Rough figures, taken from calculations and perturbed at random

| Compound | Symmetry | System | Method | Remark | Result |
|---|---|---|---|---|---|
| tetragonal SrTiO3 | - | V_Sr-V_Sr complex | approximate HSE06 | sensitive to the host's soft mode; the perfect host can distort, which the reference lacks; the host may rearrange around v_Sr–v_Sr(-1); v_Sr–v_Sr(-4) may not be converged | transition level for -1/-4 relative to the VBM 0.7 eV |
| polar orthorhombic HfO2 | - | Y-on-Hf substitution directly beside one F atom in place of a host O atom | approximate HSE06 | - | +1/0 level relative to the VBM 0.1 eV |
| θ-Al2O3 | C2/m | Ga on Al's site next to a vacancy of O | approximate HSE06 | Ga_Al–v_O(+2) has rearranged away from the named sites | ε(+2/0) referenced to the valence band edge 3.07 eV |
| β-Si3N4 | - | He(i) in the 0 charge state | approximate r2SCAN | - | long-range migration barrier (along [0 0 1]) 0.07 eV |
| monoclinic Ga2O3 | - | Al on Ga's site next to Ge on Ga's site | approximate HSE06 | - | binding energy (positive if they attract) (Al_Ga(0) + Ge_Ga(+1) → Al_Ga–Ge_Ga(+1)) -0.03 eV |
| SiC | P63mc | interstitial Hf atoms, q = +4, 4H | approximate HSE06 | - | migration barrier (within the (0 0 1) plane) 2.4 eV |
| bixbyite In2O3 | Ia-3 | Zn_In-F_i complex | approximate HSE06 | Zn_In–F_i(0) can rearrange into a lower defect; the host may rearrange around Zn_In–F_i(0); Zn_In–F_i can rearrange into a lower defect | (0/-1) level measured from the valence band maximum 0.84 eV |
| HfZrO4 | Pc | F_O-W_Hf complex, an ordered alloy | approximate HSE06 | - | pair binding energy (F_O(+1) + W_Hf(+2) → F_O–W_Hf(+3)) -0.5 eV |
| rutile SnO2 | - | Ga at a Sn site next to a Ta_Sn substitution | approximate HSE06 | - | neutral-state association energy 2.76 eV |
| wurtzite GaN | P63mc | As_N-P_N pair | approximate HSE06 | - | binding energy (positive if they attract) (between neutral defects) -0.22 eV |
| zinc-blende GaAs | F-43m | complex of a N_As substitution and Sn on the Ga site | approximate HSE06 | - | binding energy (positive if they attract) (N_As(0) + Sn_Ga(+1) + e⁻ → N_As–Sn_Ga(0)) -0.08 eV |
| HfSiO4 | - | Be on interstitial sites [+2], zircon-type | approximate r2SCAN | - | migration barrier (along [0 0 1]) 0.21 eV |
| crystalline InGaZnO4, with Ga and Zn ordered in rows | - | F on O's site next to Sn on Ga's site | approximate HSE06 | - | thermodynamic +2/0 level above the valence band 2.7 eV |
| SiGe, ordered as zinc blende (the real alloy is random) | - | single Si vacancy as a nearest neighbour of the Sb-on-Si substitution | approximate HSE06 | Sb_Si–v_Si(-2) can rearrange into a lower defect; Sb_Si–v_Si can rearrange into a lower defect | fixed-charge binding energy for Sb_Si(+1) + v_Si(-3) → Sb_Si–v_Si(-2) 1.54 eV |
| molybdenite (MoS2) | P63/mmc | F on S's site next to a vacancy of Mo | approximate HSE06 | F_S–v_Mo(-3) may not be converged; at or just beyond a band edge in HSE06 | (-2/-3) level measured from the valence band maximum 1.55 eV |
| α-quartz SiO2 | - | single C atom replacing O paired with Zr at a site normally held by Si at nearest-neighbour distance | approximate HSE06 | the host may rearrange around C_O–Zr_Si(+1) | transition level for +1/0 relative to the VBM 2.91 eV |
| silicon | - | nearest-neighbor pair of an oxygen interstitial and a Te_Si substitution | approximate HSE06 | - | +2/+1 transition level relative to the CBM (downward) 0.58 eV |
| wurtzite AlN | P63mc | C on the N site paired with Li substituting for Al | approximate HSE06 | C_N–Li_Al can rearrange into a lower defect | energy of the -1/-2 transition above the valence band top 2.41 eV |
| zinc-blende AlAs | - | Be on Al's site next to a vacancy of Al | approximate HSE06 | the host may rearrange around Be_Al–v_Al(0); Be_Al–v_Al can rearrange into a lower defect; v_Al(+1) can rearrange into a lower defect; v_Al can rearrange into a lower defect | binding energy for Be_Al(-1) + v_Al(+1) → Be_Al–v_Al(0) 1.25 eV |
| B4 ZnO | - | nearest-neighbor pair of Sn substituting for Zn and a Sn_Zn substitution | approximate HSE06 | - | defect-pair binding energy for Sn_Zn(+1) + Sn_Zn(+1) → Sn_Zn–Sn_Zn(+2) 0.83 eV |
| GaSb | - | +2 state of interstitial Sn, zinc-blende | approximate r2SCAN | - | migration barrier (in all three dimensions) 1.1 eV |
| monoclinic ZrO2 | - | Al-on-Zr substitution in the first coordination shell of Mg on the Zr sublattice | approximate HSE06 | the host may rearrange around Al_Zr–Mg_Zr(-1) | transition level above valence band (-1/-3) 1.98 eV |
| bcc Ta | - | Ti(Ta) diffusing via V(Ta) | approximate r2SCAN | - | energy barrier for diffusion (excluding formation) (in all three dimensions) 0.68 eV |
| LaAlO3 | - | In atom at an interstitial site in charge state +3, rhombohedral | approximate r2SCAN | The lowest form distorts the whole of the smaller supercell, so paths through it had only the larger one's lighter search | diffusion barrier (in all three dimensions) 1.36 eV |